ML-DFT-HSE06 gives interstitial Cs in CsNaS [P4/nmm] (remark: further charges may be stable) a transition level ε(0/1+) measured from the VBM of 3.46 eV.

ML-DFT-r2SCAN predicts that the (001) face of BaScInSe$_4$ [P-1] has a VBM depth below vacuum of 4.27 eV.

ML-DFT-r2SCAN gives the (10-1) face of Ru$_2$Al$_5$ [C2/c] a γ$_{surf}$ of 1.72 J m-2.

ML-r2SCAN+rVV10 gives a film of Mo (110) on Mo$_2$N (101) (remark: this method failed a lab check) a work of separation W$_{sep}$ of 4.63 J m-2.

ML-r2SCAN+rVV10 predicts that Mn$_3$Ga$_2$N$_2$ [P2$_1$/m] has an E$_f$ of -0.41 eV/atom.

ML-DFT-r2SCAN gives the (001) face of LaPd$_2$Ga$_2$ [P4/nmm] a WF of 3.05 eV.

ML-DFT-r2SCAN predicts that Mg$_2$AlCr$_3$S$_8$ [R-3m] (remark: without LO-TO splitting) has a top zone-centre optical mode of 399 cm-1.

ML-DD-RSH-CAM gives a vacant Br site in BaY$_2$Si$_2$O$_7$Br$_2$ [P-1] (remark: further charges may be stable) a transition level ε(1−/0) measured from the VBM of 6.31 eV.

ML-PBEsol+U predicts that NiVNpO$_6$ [P4$_2$nm] has a static ε$_r$ of 36.4.

ML-DFT-r2SCAN predicts that Pb3Ru3O10 [I-4m2] has an E$_f$ of -1.18 eV/atom.

ML-r2SCAN+rVV10 gives the (100) face of Cd$_4$SnP$_3$ [P2$_1$] a γ$_{surf}$ of 0.66 J m-2.

ML-r2SCAN+U and HSE06 predicts that MgNiP4O12 [C2/c] has a static ε$_r$ of 5.34.